ML-DFT-r2SCAN gives Ti<sub>2</sub>Fe<sub>3</sub>Si<sub>2</sub>Sb<sub>3</sub>O<sub>19</sub> in C2/c an optical permittivity ε<sub>opt</sub> of 5.04.
ML-r²SCAN+rVV10 and HSE06 gives Cs<sub>2</sub>IrOCl<sub>5</sub> in Cmcm an optical permittivity ε<sub>opt</sub> of 3.16.
ML-DFT-r2SCAN gives Ca<sub>2</sub>B<sub>6</sub>O<sub>11</sub> (dicalcium hexaborate) in P-1 an optical permittivity ε<sub>opt</sub> of 2.67.
ML-DFT-HSE06 gives melilite-type Ca<sub>2</sub>MgGe<sub>2</sub>O<sub>7</sub> an optical permittivity ε<sub>opt</sub> of 2.81.
ML-DFT-HSE06 predicts that TaSbO<sub>5</sub> in Pnma has an optical permittivity ε<sub>opt</sub> of 3.63.
ML-r²SCAN+U and HSE06 predicts that LuFe<sub>2</sub>RhS<sub>2</sub>O<sub>12</sub> in Cm has an optical permittivity ε<sub>opt</sub> of 3.96.
ML-DFT-HSE06 gives CaSiO3 in R-3c an optical permittivity ε<sub>opt</sub> of 3.35.
ML-r²SCANh predicts that Ba<sub>3</sub>Sm<sub>4</sub>O<sub>9</sub> in R3 has an optical permittivity ε<sub>opt</sub> of 3.80.
ML-DFT-r2SCAN predicts that Mg<sub>3</sub>Zn<sub>7</sub>Cl<sub>16</sub> in Pm has a r2SCAN electronic dielectric constant of 3.12.
ML-DFT-r2SCAN predicts that Ag<sub>4</sub>PbMg<sub>2</sub>SnS<sub>8</sub> in P-4 has a r2SCAN electronic dielectric constant of 7.09.
ML-DFT-r2SCAN gives Zn2MoO4(SeO3) in P21 an optical permittivity ε<sub>opt</sub> of 3.47.
ML-DFT-r2SCAN gives Ca<sub>23</sub>YPaW<sub>7</sub>O<sub>48</sub> in P-1 an optical permittivity ε<sub>opt</sub> of 4.05.
ML-DFT-r2SCAN predicts that SrGa<sub>2</sub>As<sub>2</sub> in P2/m has a r2SCAN electronic dielectric constant of 11.6.
ML-DFT-r2SCAN gives Pr<sub>2</sub>Te<sub>3</sub>O<sub>12</sub> in P-3m1 an optical permittivity ε<sub>opt</sub> of 3.46.
ML-DFT-r2SCAN predicts that BeB2O4 in P21/m has a r2SCAN electronic dielectric constant of 2.92.
ML-DFT-r2SCAN gives LiH<sub>2</sub>AsO<sub>3</sub> in Pna2<sub>1</sub> an optical permittivity ε<sub>opt</sub> of 2.61.
ML-DFT-r2SCAN gives La2Mg3SiP6 in P21 an optical permittivity ε<sub>opt</sub> of 9.9.
ML-DFT-r2SCAN gives La<sub>2</sub>SF<sub>4</sub> in R-3m an optical permittivity ε<sub>opt</sub> of 3.84.
ML-DFT-r2SCAN predicts that Na<sub>3</sub>CuSe<sub>2</sub> in R-3c has a r2SCAN electronic dielectric constant of 3.99.
ML-PBE0 gives Ca3TiO5 in C2/m an optical permittivity ε<sub>opt</sub> of 3.66.
ML-DFT-HSE06 gives La<sub>6</sub>ScAl<sub>13</sub>Ga<sub>3</sub>P<sub>9</sub>N<sub>14</sub> in C2/c an optical permittivity ε<sub>opt</sub> of 7.23.
ML-DFT-r2SCAN gives ZrV<sub>4</sub>O<sub>12</sub> in C2 an optical permittivity ε<sub>opt</sub> of 4.12.
ML-DFT-r2SCAN predicts that CdScRhO<sub>4</sub> in Imma has an optical permittivity ε<sub>opt</sub> of 5.59.
ML-r²SCANh gives GdGa<sub>3</sub>O<sub>6</sub> in P1 an optical permittivity ε<sub>opt</sub> of 3.81.
ML-DFT-HSE06 predicts that CaCd<sub>2</sub>CuGe<sub>2</sub>P<sub>5</sub> in P-1 has an optical permittivity ε<sub>opt</sub> of 10.7.
ML-DFT-HSE06 gives Li<sub>9</sub>Bi<sub>3</sub>SbPPbO<sub>14</sub> in P-1 an optical permittivity ε<sub>opt</sub> of 4.04.
ML-DFT-HSE06 predicts that Y<sub>3</sub>GaVS<sub>7</sub> in P6<sub>3</sub> has an optical permittivity ε<sub>opt</sub> of 6.47.
ML-HSE06, on the structure from r²SCAN+U gives CeVTeO7 in P-1 an optical permittivity ε<sub>opt</sub> of 4.02.
ML-r²SCAN+U and HSE06 gives Cs<sub>2</sub>LaPuO<sub>6</sub> in Fm-3m an optical permittivity ε<sub>opt</sub> of 4.39.
ML-DFT-HSE06 predicts that Si<sub>5</sub>H<sub>10</sub>C<sub>5</sub>O<sub>3</sub> in P2<sub>1</sub> has an optical permittivity ε<sub>opt</sub> of 2.74.
ML-DFT-r2SCAN gives Ga<sub>2</sub>GeO<sub>5</sub> in Pnnm an optical permittivity ε<sub>opt</sub> of 3.23.
ML-DFT-r2SCAN gives CdHgGeP4 in P-4m2 an optical permittivity ε<sub>opt</sub> of 12.7.